Calculated results with some random noise added

ordered Hf0.5Zr0.5O2 (space group Pc), substitutional gallium on the hafnium site complexed with substitutional yttrium on the zirconium site, modeled as an ordered alloy by approximate DFT-HSE06 (remark: Ga_Hf–Y_Zr(-4) can rearrange into a lower defect; some electrons of Ga_Hf–Y_Zr(-4) may be the host's own; the host may rearrange around Ga_Hf–Y_Zr(-4); some electrons of Ga_Hf(-3) may be the host's own; the host may rearrange around Ga_Hf(-3)) -> binding energy of the complex for EF at the CBM (energy released on pairing) -0.55 eV